# ML estimates for real and hypothetical materials

We ran ML-r2SCAN on a neutral v_V center in cubic V₅C₈ in Ia3̄ (V-rich) and found that its unrelaxed defect formation energy is 5.04 eV.
When triclinic Ta₂YO₅P in P1 is calculated with ML-r2SCAN, the energy separation between the two highest valence bands is 0.744 eV.
We ran ML-r2SCAN+rVV10 on triclinic BiGa₅Se in P1 and found that its mass density is 6.37 g cm⁻³.
We ran ML-r2SCAN on tetragonal CuPd₆La in P4/mmm and found that its lightness (L*) is 75.8.
We ran ML-r2SCAN on Ca4Al10Ag9Pd2 in P6mm and found that its heat of formation with spin-orbit effects included is -0.36 eV atom⁻¹.
When trigonal AgSbF₆ in P3̄1c is calculated with ML-r2SCAN, the longitudinal wave speed c_L is 2.23 km/s.
When monoclinic HfH₂F₂ in P2₁ is calculated with ML-HSE06, the estimated E_g^dir (with SOC) is 4.41 eV.
When monoclinic InBrF in C2/m is calculated with ML-r2SCAN+rVV10, the estimated derivative of the band gap with respect to ln V is 2.25 eV.
We ran ML-r2SCAN on monoclinic NiAl₄Eu₆P₁₂ in C2/c and found that its spin polarisation at the Fermi level is 95 %.
We ran ML-r2SCAN on rhombohedral IrScBa₃O₆ in R3̄c and found that its energy separation between the two highest valence bands is 0.001 eV.
When SnH2 in P63/mmc is calculated with ML-r2SCAN, the ab-plane hole mass is 0.46 m_e.
When trigonal CaBaLi₂Sb₂ in P3̄m1 is calculated with ML-r2SCAN+rVV10, the energy difference between the first and second conduction bands is 1.18 eV.